# ML estimates for materials that may not exist

crystal  functional  remark  result
Bi2MgO6(101) on top of SrMg2Bi2(0001)  ML-r2SCAN+rVV10 with HSE06 band edges  -  VBO (Bi2MgO6 − SrMg2Bi2) -2.14 eV
CaMg2Bi2(0001) on top of Y2Ti2O7(110)  ML-r2SCAN+rVV10 with HSE06 band edges  -  VBO (CaMg2Bi2 − Y2Ti2O7) 4.43 eV
cubic C(100) on top of InP(110)  ML-r2SCAN+rVV10 with HSE06 band edges  -  VBO (C − InP) 0.09 eV
Fd-3m C(100) on Cmc21 Zn2PN3(100)  ML-r2SCAN+rVV10 with HSE06 band edges  -  VBO (C − Zn2PN3) 1.26 eV
InS(101) on top of KF(100)  ML-r2SCAN+rVV10 with HSE06 band edges  -  VBO (InS − KF) 4.34 eV
GaGeTe(0001) on top of monoclinic BiVO4(11-1)  ML-r2SCAN+rVV10 with HSE06 band edges  -  VBO (GaGeTe − BiVO4) 1.75 eV
Si(100) on top of La2SiO5(100)  ML-r2SCAN+rVV10 with HSE06 band edges  -  VBO (Si − La2SiO5) 3.56 eV
KNdTe2(0001) on top of As2Te3(001)  ML-r2SCAN+rVV10 with HSE06 band edges  4f levels left out  VBO (KNdTe2 − As2Te3) 0.61 eV
I4/mmm Li2CN2(100) on Fm-3m PbS(100), fit 2  ML-r2SCAN+rVV10 with HSE06 band edges  -  VBO (Li2CN2 − PbS) -1.50 eV
InVO4(010) on top of YOF(01-12), lattice match 2  ML-r2SCAN+rVV10 with HSE06 band edges  -  VBO (InVO4 − YOF) -0.92 eV
GaAs(111)B on top of Hf2N2S(0001)  ML-r2SCAN+rVV10 with HSE06 band edges  -  VBO (GaAs − Hf2N2S) 0.96 eV
NaCl(100) on top of ThOS(001)  ML-r2SCAN+rVV10 with HSE06 band edges  -  VBO (NaCl − ThOS) -1.85 eV
Sr2NBr(10-11) on top of LaLuO3(100)  ML-r2SCAN+rVV10 with HSE06 band edges  -  VBO (Sr2NBr − LaLuO3) 2.27 eV
F-43m CdTe(110) on R-3m Ba3As2O8(01-12)  ML-r2SCAN+rVV10 with HSE06 band edges  -  VBO (CdTe − Ba3As2O8) 2.73 eV
cubic C(100) on top of GdGaO3(100)  ML-r2SCAN+rVV10 with HSE06 band edges  4f levels left out  VBO (C − GdGaO3) 2.88 eV
NaCl(100) on top of Gd2O3(110)  ML-r2SCAN+rVV10 with HSE06 band edges  4f levels left out  VBO (NaCl − Gd2O3) -1.14 eV
LaOCl(001) on top of BiFeO3(11-20)  ML-r2SCAN+rVV10 with HSE06 band edges  -  VBO (LaOCl − BiFeO3) -0.62 eV
Ca3Ti2O7(100) on top of Ge(100), lattice match 4  ML-r2SCAN+rVV10 with HSE06 band edges  -  VBO (Ca3Ti2O7 − Ge) -3.84 eV
PbTe(100) on top of LaYO3(100)  ML-r2SCAN+rVV10 with HSE06 band edges  -  VBO (PbTe − LaYO3) 2.48 eV
hexagonal CdS(10-10) on top of Bi4Ge3O12(110)  ML-r2SCAN+rVV10 with HSE06 band edges  -  VBO (CdS − Bi4Ge3O12) 0.98 eV
HfSe3(001) on top of Bi2SiO5(100)  ML-r2SCAN+rVV10 with HSE06 band edges  -  VBO (HfSe3 − Bi2SiO5) 1.86 eV
monoclinic Al2O3(100) on top of BaB2Se6(001)  ML-r2SCAN+rVV10 with HSE06 band edges  -  VBO (Al2O3 − BaB2Se6) -1.86 eV
monoclinic Al2O3(100) on top of Na2S(111), lattice match 2  ML-r2SCAN+rVV10 with HSE06 band edges  -  VBO (Al2O3 − Na2S) -2.67 eV
Hg2GeSe4(001) on top of BaSnO3(110)  ML-r2SCAN+rVV10 with HSE06 band edges  -  VBO (Hg2GeSe4 − BaSnO3) 1.84 eV